Surrogate-model predictions

formula & functional & remark & work of separation [J/m²] \\
\hline
film of TiN (001) on PtSi (210) & surrogate r2SCAN+rVV10 & this method has passed no lab check, and failed one on pairs that react & 1.62 \\
ScS (100)/BeS (110) & surrogate r2SCAN+rVV10 & this method failed a lab check: work of separation & 0.37 \\
film of Na (110) on MoSi₂ (110) & surrogate r2SCAN+rVV10 & this method has passed no lab check, and failed one on pairs that react & 1.2 \\
Pt₂Te₃ (0001)/Mo₂C (101) & surrogate r2SCAN+rVV10 & - & 2.02 \\
ScPd₃ (110)/Ta₂B (001) & surrogate r2SCAN+rVV10 & - & 4.43 \\
P4mm BaTiO3(100) on P21/m HfSe3(001) & surrogate r2SCAN+rVV10 & - & 0.48 \\
MgS (100)/GaF₃ (11-20) & surrogate r2SCAN+rVV10 & - & 0.68 \\
I4/mmm TiGa3(001) on P-3m1 PtSe2(0001) & surrogate r2SCAN+rVV10 & - & 1.44 \\